Approximate values from a learned model for real and hypothetical materials.

With ML-DFT-HSE06, we obtain for SnPH6C8F4 (space group P1) a predicted band gap of 3.98 eV.